{"formula": "YTeO6Cl", "sg": "Cmce", "xc": "ML-r²SCAN+rVV10", "pressure derivative of the band gap [meV/GPa]": 13}
{"formula": "NH4K5Mg4Sn5S17", "sg": "I-4m2", "xc": "ML-r²SCAN+rVV10", "pressure derivative of the band gap [meV/GPa]": 33}
{"formula": "vanadyl arsenate (VO(AsO4))", "sg": "P4/n", "xc": "ML-r²SCAN+rVV10", "pressure derivative of the band gap [meV/GPa]": -9}
{"formula": "C12H8MnN10", "sg": "P-1", "xc": "ML-r²SCAN+rVV10", "pressure derivative of the band gap [meV/GPa]": -89}
{"formula": "RbSiIO6", "sg": "P-1", "xc": "ML-r2SCAN", "pressure derivative of the band gap [meV/GPa]": 69}
{"formula": "orthorhombic perovskite scandium chromite", "xc": "ML-r²SCAN+U", "pressure derivative of the band gap [meV/GPa]": 4}
{"formula": "NH4AlGeO4", "sg": "I-4", "xc": "ML-r2SCAN", "pressure derivative of the band gap [meV/GPa]": 76}
{"formula": "C16H12N6O2", "sg": "P21/c", "xc": "ML-r²SCAN+rVV10", "pressure derivative of the band gap [meV/GPa]": -77}
{"formula": "C8H8O4Mo", "sg": "Aea2", "xc": "ML-r²SCAN+rVV10", "pressure derivative of the band gap [meV/GPa]": -106}
{"formula": "K2SiO3", "sg": "P-1", "xc": "ML-r²SCAN+rVV10", "pressure derivative of the band gap [meV/GPa]": 125}
{"formula": "calcium silver hafnium fluoride CaAg2HfF8", "sg": "I-4", "xc": "ML-r2SCAN", "pressure derivative of the band gap [meV/GPa]": -3}
{"formula": "calcium titanium nitride Ca5Ti2N6", "sg": "P-1", "xc": "ML-r2SCAN", "pressure derivative of the band gap [meV/GPa]": 26}